Machine-learning estimates, not calculations

Calculations on a film of RhTe(10-10) [P6_3/mmc] on Mg3Sb2(0001) [P-3m1] with ML-predicted r2SCAN+rVV10 (remark: this method failed a lab check: work of separation) yield a work of separation of 0.8 J/m².
Calculations on a film of RuAl(100) [Pm-3m] on TiW(110) [Fd-3m] [bcc (110)] with ML-predicted r2SCAN+rVV10 yield a work of separation of 6.1 J/m².
Calculations on the RuAl(110)–PbO(001) (litharge structure) interface with ML-predicted r2SCAN+rVV10 (remark: this method failed a lab check: a work of adhesion's change between two substrates) yield a work of separation of 1 J/m².
Calculations on a film of Ag(100) [Fm-3m] on AlP(110) [F-43m] with ML-predicted r2SCAN+rVV10 (remark: this method failed a lab check: work of separation) yield a work of separation of 1.2 J/m².
With ML-predicted r2SCAN+rVV10, we obtain for a film of Pt2Si(112) [I4/mmm] on ZrSi(010) [Cmcm] a work of separation of 3 J/m².
Calculations on a film of SiC(111)B [F-43m] on TiS2(0001) [P-3m1] with ML-predicted r2SCAN+rVV10 yield a work of separation of 1.1 J/m².
With ML-predicted r2SCAN+rVV10, we obtain for P4mm BaTiO3(100) on I-4 ZnAl2Se4(001) a work of separation of 1.5 J/m².
With ML-predicted r2SCAN+rVV10, we obtain for P42/mnm GeO2(101) on Pnma MgB4(001) a work of separation of 3.6 J/m².
With ML-predicted r2SCAN+rVV10, we obtain for a film of NaMgF3(010) [Pnma] on Bi2GeO5(100) [Cmc2_1] a work of separation of 1.2 J/m².
With ML-predicted r2SCAN+rVV10, we obtain for a film of ThRh3(110) [Pm-3m] on PtGe2(110) [Pnnm] a work of separation of 4 J/m².
Calculations on the Re(0001)–MoN(10−11) (δ-MoN structure) interface with ML-predicted r2SCAN+rVV10 (remark: this method has passed no lab check, and failed one on pairs that react) yield a work of separation of 4.7 J/m².
Calculations on a film of VIr3(100) [Pm-3m] on Ti3AlC2(0001) [P6_3/mmc] with ML-predicted r2SCAN+rVV10 yield a work of separation of 6.3 J/m².
Calculations on P6/mmm VB2(10-12) on Pm-3n Mo3Si(111) with ML-predicted r2SCAN+rVV10 yield a work of separation of 4.9 J/m².
Calculations on P63/mmc WS2(0001) on P-3m1 SrZn2As2(10-11) with ML-predicted r2SCAN+rVV10 yield a work of separation of 0.4 J/m².
Calculations on Cmcm ScSi(010) on R-3m Bi4Se3(0001) with ML-predicted r2SCAN+rVV10 yield a work of separation of 1.2 J/m².
Calculations on a film of SrTe(100) [Fm-3m] on SrWO4(001) [I4_1/a] with ML-predicted r2SCAN+rVV10 yield a work of separation of 0.5 J/m².
Calculations on a film of Ga2Te5(121) [I4/m] on GaSe(0001) [P-6m2] with ML-predicted r2SCAN+rVV10 yield a work of separation of 0.2 J/m².
With ML-predicted r2SCAN+rVV10, we obtain for a film of As2Te3(100) [C2/m] on TlInS2(0001) [P6_3/mmc] a work of separation of 0.2 J/m².
Calculations on a film of RuO2(101) [P4_2/mnm] on GaN(110) [F-43m] with ML-predicted r2SCAN+rVV10 (remark: this method failed a lab check: work of separation) yield a work of separation of 2.2 J/m².
Calculations on a film of LaSn3(100) [Pm-3m] on LaPd3(100) [Pm-3m] with ML-predicted r2SCAN+rVV10 yield a work of separation of 2.9 J/m².
Calculations on Pm-3m YbIn(110) on C2/c GdNbO4(010) with ML-predicted r2SCAN+rVV10 (remark: this method failed a lab check: work of separation) yield a work of separation of 1.1 J/m².
With ML-predicted r2SCAN+rVV10, we obtain for a film of Ag2F(10-10) [P-3m1] on MnPt(001) [P4/mmm] a work of separation of 2.7 J/m².
With ML-predicted r2SCAN+rVV10, we obtain for P63/mmc Be(0001) on R-3m KLaTe2(0001) (remark: this method failed a lab check: work of separation) a work of separation of 0.4 J/m².
Calculations on a film of LaH2(110) [Fm-3m] on Hf(0001) [P6_3/mmc] with ML-predicted r2SCAN+rVV10 yield a work of separation of 1.9 J/m².
With ML-predicted r2SCAN+rVV10, we obtain for a film of AcH2(111) [Fm-3m] on WS2(0001) [P6_3/mmc] (remark: this method failed a lab check: work of separation) a work of separation of 0.8 J/m².
Calculations on Pm-3m NbIr3(111) on R-3m Ba3V2O8(0001) with ML-predicted r2SCAN+rVV10 (remark: this method failed a lab check: work of separation) yield a work of separation of 1 J/m².
With ML-predicted r2SCAN+rVV10, we obtain for a film of Tm(0001) [P6_3/mmc] on SrZrO3(100) [Pm-3m] (remark: this method failed a lab check: work of separation) a work of separation of 2.2 J/m².
With ML-predicted r2SCAN+rVV10, we obtain for a film of Al(111) [Fm-3m] on Ni3C(01-12) [R-3c] a work of separation of 4.4 J/m².
With ML-predicted r2SCAN+rVV10, we obtain for a film of SmSF(001) [P4/nmm] on Li3As(10-10) [P6_3/mmc] a work of separation of 0.6 J/m².
Calculations on Pb(001) on B-ended HfB2(0001) (aluminium diboride structure) with ML-predicted r2SCAN+rVV10 (remark: this method has passed no lab check, and failed one on pairs that react) yield a work of separation of 2 J/m².
Calculations on a film of CaMg2N2(0001) [P-3m1] on ZnPdF6(0001) [R-3] with ML-predicted r2SCAN+rVV10 yield a work of separation of 3.1 J/m².
Calculations on a film of ZrGe(001) [Pnma] on Zr5Si3(0001) [P6_3/mcm] with ML-predicted r2SCAN+rVV10 yield a work of separation of 3.2 J/m².